Values estimated by a neural network for materials that may not exist

| formula | symmetry | functional | LSPR quality factor −ε′/ε″ (λ = 633 nm) |
|---|---|---|---|
| Ca2Ga8Sn5Ir6Pt4 | I4/mmm, #139 | ML-r2SCAN | 0.0 |
| ScCu4Ga8 | I4/mmm | ML-r2SCAN | 0.4 |